β-Al0.75In0.25GaO3/β-Al1.5In0.5O3 on β-Al1.25In0.5Ga0.25O3(−201) was studied in an ML model of a dielectric-dependent hybrid with spin–orbit coupling (remark: this method failed a lab check), where its electron barrier from the first layer into the second equals 0.51 eV. Within ML-DFT-r2SCAN, Na2DyWO4(PO4) (Ibca) is found to have a bulk modulus of 67 GPa. Hf3Si on amorphous HfO2 was studied in ML-DFT-r2SCAN (remark: a learned potential made the glass; this method failed a lab check), where its effective work function equals 3.50 eV. Within ML-HSE06 on a learned potential's paths, Cr vacancy migration in MgCrCo2P2 (P2_1/m, monoclinic) (ion charge: 2, path: the easiest) is found to have a migration barrier of 2.26 eV. Within ML-r²SCAN+rVV10 with HSE06 band edges, YBO3 (100) [Cmcm] with a BaAgP (0001) [P6_3/mmc] overlayer is found to have a valence offset (film less substrate) of 4.80 eV. Within ML-r²SCAN+U, a neutral O vacancy in Cu2MgO4 (Fd-3m) (O-rich) is found to have a formation energy of 1.80 eV. BaIrO4 (P1, triclinic) was studied in ML-DFT-r2SCAN, where its shear modulus equals 29.4 GPa. Cr2NiPtCu2In2 (P-4m2, tetragonal) was studied in ML-DFT-r2SCAN, where its plasma frequency equals 4.42 eV. ThVO4Br (C2/m, monoclinic) was studied in ML-DFT-r2SCAN, where its predicted band gap equals 2.00 eV. Within an ML model of the study of adsorption in HSE06 (starting from r²SCAN's structures), the (041) surface plane of NdAuGe2 (Cmcm, orthorhombic) is found to have an adsorption energy of OH by HSE06 of -0.84 eV. Within ML-DFT-r2SCAN, Se3Si2 (P3m1) is found to have a bulk modulus of 24.3 GPa. the Pd (111)/NaTaO3 (010) interface was studied in ML-r²SCAN+rVV10 (remark: this method failed a lab check), where its work of separation equals 0.74 J/m².